At the ML-r2SCAN+rVV10 level, C14H12ClCuN2O4 (C2/c) shows a hole effective mass m_h* of 14 m0.

According to ML-r2SCAN+U, Cu3(PO4)4 (P21/c) has a hole effective mass m_h* of 9 m0.